Estimates for ideal, clean interfaces

With estimated r2SCAN+rVV10, we obtain for α-MoGe₂ (001) on tetragonal TaAs (101) a work of separation W_sep of 3.65 J/m^2.

With estimated r2SCAN+rVV10, we obtain for orthorhombic CaAg (001) on cubic YPd₃ (100) a work of separation W_sep of 2.86 J/m^2.

With estimated r2SCAN+rVV10, we obtain for CsCl-type LiTl (110) on rhombohedral RbDyO₂ (101̄4) (remark: this method failed a lab check: work of separation) a work of separation W_sep of 0.8 J/m^2.

Calculations on Fm-3m SrF2(110) on R-3m NaLuS2(10-14) with estimated r2SCAN+rVV10 yield a work of separation W_sep of 0.86 J/m^2.

With estimated r2SCAN+rVV10, we obtain for Fm-3m Ca(110) on Ibam SiS2(100) (remark: this method failed a lab check: work of separation) a work of separation W_sep of 0.52 J/m^2.

With estimated r2SCAN+rVV10, we obtain for cubic Na₂S (110) on antifluorite Na₂Te (111) a work of separation W_sep of 0.47 J/m^2.

Calculations on cubic ScAl₃ (110) on cubic SrSe (100) with estimated r2SCAN+rVV10 (remark: this method failed a lab check: work of separation) yield a work of separation W_sep of 0.64 J/m^2.

Calculations on P63/mmc WB2(0001) on P4/mmm MnIr(101) with estimated r2SCAN+rVV10 yield a work of separation W_sep of 4.92 J/m^2.

Calculations on cubic CoAl (110) on rhombohedral InGaZnO₄ (112̄0) with estimated r2SCAN+rVV10 (remark: this method failed a lab check: work of separation) yield a work of separation W_sep of 2.25 J/m^2.

Calculations on WC-type MoP (101̄1) on C40 NbGe₂ (0001) with estimated r2SCAN+rVV10 yield a work of separation W_sep of 3.8 J/m^2.

With estimated r2SCAN+rVV10, we obtain for P4/mmm PdHg(111) on Pm-3m RuAl(110) a work of separation W_sep of 2.92 J/m^2.

With estimated r2SCAN+rVV10, we obtain for Pm-3m TiTc(111) on P63/mmc Zr(0001) a work of separation W_sep of 4.73 J/m^2.